Estimated by a model fitted to DFT

crystal	method	remark	work of separation [J/m²]
ZrRh₃(111) on an YCu₅(101̄0) substrate	ML-r2SCAN+rVV10	-	3.7
V(110) on a CdSnAs₂(110) substrate	ML-r2SCAN+rVV10	this method failed a lab check: work of separation	2.84
Sc(0001)/Zr-terminated aluminium diboride-type ZrB₂(0001) stack	ML-r2SCAN+rVV10	this method has passed no lab check, and failed one on pairs that react	3.41
Cu₃TaS₄(110) on a CaTiO₃(100) substrate	ML-r2SCAN+rVV10	-	0.89
W(110) on LiF(110) (rock salt structure)	ML-r2SCAN+rVV10	this method failed a lab check: a work of adhesion's change between two substrates	0.69
CoSi₂(110) on a Cu₃Al(100) substrate	ML-r2SCAN+rVV10	-	3.17
Ni(100) on an Ag(111) substrate	ML-r2SCAN+rVV10	-	3.14
Bi(0001) on Ga-ended Ti2GaC(0001) (211 MAX structure)	ML-r2SCAN+rVV10	this method has passed no lab check, and failed one on pairs that react	0.77
ScB₂(112̄0) on a NaErS₂(101̄4) substrate	ML-r2SCAN+rVV10	this method failed a lab check: work of separation	1.17
ScSe(100) on a Cr₃C₂(100) substrate	ML-r2SCAN+rVV10	-	2.35
NdHg(100) on a HfS₂(0001) substrate	ML-r2SCAN+rVV10	this method failed a lab check: work of separation	2.07
TaO₂(100) on a SrNb₄O₆(001) substrate	ML-r2SCAN+rVV10	-	1.27